ML-r²SCAN gives amorphous BaO–HfO$_{2}$–SrO–ZrO$_{2}$ (74 mol% BaO, 11 mol% HfO$_{2}$, 11 mol% SrO, 4 mol% ZrO$_{2}$) (remark: a learned potential made the glass) a static relative permittivity ε$_{r}$ of 17.1.